Neural-network predictions for materials that may not exist (not simulated directly):

We ran an ML model of a dielectric-dependent hybrid with spin–orbit coupling on the β-Al0.5In0.25Ga1.25O3/β-Al0.75In0.25GaO3 interface on β-Ga2O3(010) (remark: this method failed a lab check) and found that its electron barrier from β-Al0.5In0.25Ga1.25O3 into β-Al0.75In0.25GaO3 is 0.3 eV.
We ran an ML model of a dielectric-dependent hybrid with spin–orbit coupling on the β-Al0.25In0.25Ga1.5O3/β-(Al0.375Ga0.625)2O3 interface on β-Al0.5In0.5GaO3(−201) (remark: this method failed a lab check) and found that its electron barrier from β-Al0.25In0.25Ga1.5O3 into β-Al0.75Ga1.25O3 is 0.4 eV.
We ran an ML model of a dielectric-dependent hybrid with spin–orbit coupling on the KTaO3/BaHf0.5Sn0.5O3 interface on SrZr0.5Hf0.5O3(001) (remark: this method failed a lab check) and found that its electron barrier from KTaO3 into BaHf0.5Sn0.5O3 is 2.7 eV.
We ran an ML model of a dielectric-dependent hybrid with spin–orbit coupling on the SrSnO3/PbHfO3 interface on BaTiO3(001) (remark: this method failed a lab check) and found that its electron barrier from SrSnO3 into PbHfO3 is 0.0 eV.
When La0.5Y0.5Al0.25Sc0.75O3/LaGaO3 on BiGa0.75In0.25O3(001) is calculated with an ML model of a dielectric-dependent hybrid with spin–orbit coupling (remark: this method failed a lab check), the electron barrier from La0.5Y0.5Al0.25Sc0.75O3 into LaGaO3 is -0.8 eV.
When the β-Al0.75In0.25GaO3/β-(Al0.625Ga0.375)2O3 interface on β-Ga2O3(−201) is calculated with an ML model of a dielectric-dependent hybrid with spin–orbit coupling (remark: this method failed a lab check), the electron barrier from β-Al0.75In0.25GaO3 into β-Al1.25Ga0.75O3 is 0.5 eV.
When the KTaO3/Ba0.5Sr0.5TiO3 interface on KTaO3(001) is calculated with an ML model of a dielectric-dependent hybrid with spin–orbit coupling (remark: this method failed a lab check), the electron barrier from KTaO3 into Ba0.5Sr0.5TiO3 is -0.1 eV.
When the β-Al0.5In0.5GaO3/β-AlGaO3 interface on β-Al1.5Ga0.5O3(010) is calculated with an ML model of a dielectric-dependent hybrid with spin–orbit coupling (remark: this method failed a lab check), the electron barrier from β-Al0.5In0.5GaO3 into β-AlGaO3 is 1.4 eV.
We ran an ML model of a dielectric-dependent hybrid with spin–orbit coupling on the β-(Al0.75In0.25)2O3/β-Al0.25In0.5Ga1.25O3 interface on β-Ga2O3(010) (remark: this method failed a lab check) and found that its electron barrier from β-Al1.5In0.5O3 into β-Al0.25In0.5Ga1.25O3 is -1.1 eV.
When PbSnO3/LaScO3 on GdScO3(001) is calculated with an ML model of a dielectric-dependent hybrid with spin–orbit coupling (remark: this method failed a lab check), the electron barrier from PbSnO3 into LaScO3 is 2.6 eV.
We ran an ML model of a dielectric-dependent hybrid with spin–orbit coupling on KNb0.5Sb0.5O3/SrZr0.25Ti0.75O3 on LaGa0.25Sc0.75O3(001) (remark: this method failed a lab check) and found that its electron barrier from KNb0.5Sb0.5O3 into SrZr0.25Ti0.75O3 is -0.3 eV.
We ran an ML model of a dielectric-dependent hybrid with spin–orbit coupling on the β-Al0.75In0.5Ga0.75O3/β-(Al0.125Ga0.875)2O3 interface on β-Al1.5Ga0.5O3(001) (remark: this method failed a lab check) and found that its electron barrier from β-Al0.75In0.5Ga0.75O3 into β-Al0.25Ga1.75O3 is 0.3 eV.
When the LaAl0.25Sc0.75O3/Ba0.5Pb0.5HfO3 interface on LaGaO3(001) is calculated with an ML model of a dielectric-dependent hybrid with spin–orbit coupling (remark: this method failed a lab check), the electron barrier from LaAl0.25Sc0.75O3 into Ba0.5Pb0.5HfO3 is -1.9 eV.
We ran an ML model of a dielectric-dependent hybrid with spin–orbit coupling on the CaHf0.5Ti0.5O3/LaScO3 interface on BaTiO3(001) (remark: this method failed a lab check) and found that its electron barrier from CaHf0.5Ti0.5O3 into LaScO3 is 1.6 eV.
When the β-(Al0.375Ga0.625)2O3/β-(Al0.75Ga0.25)2O3 interface on β-Al0.5In0.25Ga1.25O3(001) is calculated with an ML model of a dielectric-dependent hybrid with spin–orbit coupling (remark: this method failed a lab check), the electron barrier from β-Al0.75Ga1.25O3 into β-Al1.5Ga0.5O3 is 0.6 eV.
When the NaTa0.5Sb0.5O3/LaAl0.75Sc0.25O3 interface on Na0.5Ag0.5SbO3(001) is calculated with an ML model of a dielectric-dependent hybrid with spin–orbit coupling (remark: this method failed a lab check), the electron barrier from NaTa0.5Sb0.5O3 into LaAl0.75Sc0.25O3 is 1.2 eV.
We ran an ML model of a dielectric-dependent hybrid with spin–orbit coupling on the β-Al0.25In0.5Ga1.25O3/β-(Al0.125Ga0.875)2O3 interface on β-Al0.25Ga1.75O3(−201) (remark: this method failed a lab check) and found that its electron barrier from β-Al0.25In0.5Ga1.25O3 into β-Al0.25Ga1.75O3 is 0.3 eV.
We ran an ML model of a dielectric-dependent hybrid with spin–orbit coupling on the Ba0.5Sr0.5Sn0.25Ge0.75O3/CaHfO3 interface on PbSnO3(001) (remark: this method failed a lab check) and found that its electron barrier from Ba0.5Sr0.5Sn0.25Ge0.75O3 into CaHfO3 is 3.9 eV.
We ran an ML model of a dielectric-dependent hybrid with spin–orbit coupling on the PbTiO3/NaTa0.25Sb0.75O3 interface on SrTiO3(001) (remark: this method failed a lab check) and found that its electron barrier from PbTiO3 into NaTa0.25Sb0.75O3 is 0.0 eV.
We ran an ML model of a dielectric-dependent hybrid with spin–orbit coupling on the β-Al0.75In0.25GaO3/β-Al0.5In0.5GaO3 interface on β-Al1.25Ga0.75O3(001) (remark: this method failed a lab check) and found that its electron barrier from β-Al0.75In0.25GaO3 into β-Al0.5In0.5GaO3 is -0.6 eV.
We ran an ML model of a dielectric-dependent hybrid with spin–orbit coupling on β-Al1.25In0.25Ga0.5O3/β-Al0.25Ga1.75O3 on β-AlGaO3(−201) (remark: this method failed a lab check) and found that its electron barrier from β-Al1.25In0.25Ga0.5O3 into β-Al0.25Ga1.75O3 is -0.6 eV.
When the K0.5Ag0.5NbO3/Ba0.5Ca0.5Sn0.75Ti0.25O3 interface on LaAl0.5Ga0.5O3(001) is calculated with an ML model of a dielectric-dependent hybrid with spin–orbit coupling (remark: this method failed a lab check), the electron barrier from K0.5Ag0.5NbO3 into Ba0.5Ca0.5Sn0.75Ti0.25O3 is 1.8 eV.
When the PbHf0.75Ti0.25O3/NaSbO3 interface on SrTiO3(001) is calculated with an ML model of a dielectric-dependent hybrid with spin–orbit coupling (remark: this method failed a lab check), the electron barrier from PbHf0.75Ti0.25O3 into NaSbO3 is -1.6 eV.
We ran an ML model of a dielectric-dependent hybrid with spin–orbit coupling on the β-Al0.25In0.5Ga1.25O3/β-Ga2O3 interface on β-Al1.5Ga0.5O3(−201) (remark: this method failed a lab check) and found that its electron barrier from β-Al0.25In0.5Ga1.25O3 into β-Ga2O3 is 0.2 eV.